At the ML-r²SCAN level, AuPt on amorphous HfO2 (remark: a learned potential made the glass; this method failed a lab check) shows an effective work function of 5.06 eV.